Estimates, from a fitted model

# ML-estimated ε_∞; ML-estimated bulk modulus [gigapascals]; ML-estimated heat of formation [eV/atom]; ML-estimated band gap E_g [eV]
GaBrO 3.44, 29, -1.71, 4.35
MoH2O4 3.51, 29, -1.53, 3.92
Sr2Mg2Fe12O22 4.83, 150, -2.04, 1.98
BaTl6B12IrO24 3.32, 42, -2.20, 2.59
Sr6Ho2Al4O15 3.20, 110, -3.45, 6.10
NaV2S5 8.7, 35, -1.01, 0.58
Co0.6Fe3.4Bi2Se9 13.1, 37, -0.37, 0.48
CoAg2F4 2.82, 71, -1.63, 3.46
V2Fe3H8O12 3.92, 77, -1.55, 2.03
Sr3MgN2O9 3.03, 80, -2.06, 3.81
DyHBr4 3.47, 16, -1.57, 4.96
Dy6CdSi6P2O27 3.12, 150, -3.34, 6.11
PtSeO4 5.1, 57, -0.73, 2.41
Ce0.59Sb0.41MnO3 4.33, 140, -2.54, 2.23
Pr2MgSnO6 4.03, 150, -3.13, 4.67
CdIBr 4.45, 19, -0.88, 3.78
ZrFeF6 2.06, 11, -3.39, 3.45
Ga2CuS4 6.5, 60, -0.78, 1.56
tetragonal CuIn0.87Zn0.13S2 (space group #122) 7.0, 69, -0.62, 1.51
Cu4PdO6 7.4, 130, -0.69, 1.20
Al0.02Si0.98 11.9, 90, -0.03, 1.11
Mg2Fe12Cu2O22 5.5, 180, -1.77, 1.83
AsK4NO2 2.89, 27, -1.14, 2.53
Hf4CdCo3O12 4.37, 180, -2.76, 2.86
orthorhombic SrGa2Se2S2 (space group #66) 5.3, 38, -1.32, 3.38
SnBi3S3Br2Cl3 7.1, 29, -0.74, 1.79
SrTi2Al2Zn2S10 6.9, 62, -1.43, 1.50
cubic Fe4Sb12Te (space group #204) 29.9, 90, -0.11, 0.10
CaTi5O11 5.2, 170, -3.33, 3.15
NaI0.99Br0.01 3.02, 16, -1.50, 5.79
lithium aluminum disulfide 4.00, 50, -1.50, 4.84
SmFe0.2Ni0.8O3 7.1, 170, -2.57, 0.80